Estimated by a model fitted to DFT

ML-r2SCAN gives Ag_int carrying total charge +2 in hexagonal La2O3 a migration barrier of 1.11 eV. surrogate HSE06 gives Al hopping via vacancies in ZrO2 [P21/c] (monoclinic, on Zr's site, paired with a vacancy of Zr, charge -5) a migration barrier of 2.14 eV.